Estimates, from a fitted model

For each compound: ML-estimated bulk modulus [GPa]; ML-estimated formation enthalpy [eV/atom]
W<sub>2</sub>Re<sub>2</sub>Ca<sub>3</sub>O<sub>16</sub> is 78 -2.37
DyTlSe<sub>2</sub> is 42.3 -1.51
Rh<sub>2</sub>Mg is 158 -0.26
Ir2Te is 105 0.08
S4RhBi2Se2 is 49.3 -0.39
CaIrSn is 97 -0.62
La<sub>2</sub>Ge<sub>2</sub>S<sub>7</sub> is 46.1 -1.42
Zr<sub>0.92</sub>Se is 114 -1.47
NbPF<sub>10</sub> is 9.7 -2.93
Ga<sub>13</sub>Si<sub>4</sub> is 63 -0.04
Ti<sub>0.93</sub>W<sub>0.07</sub>B<sub>2</sub> is 257 -1.05
CaTcN3 (Pnma) is 103 -0.56
Pt<sub>12</sub>Ti<sub>2</sub>P<sub>7</sub> is 202 -0.62
IrCaBa<sub>3</sub>O<sub>6</sub> is 105 -2.56
Si<sub>3</sub>Bi<sub>2</sub>O<sub>9</sub> is 56 -2.48
V<sub>2</sub>Sr<sub>3</sub>P<sub>2</sub>O<sub>13</sub> is 78 -2.91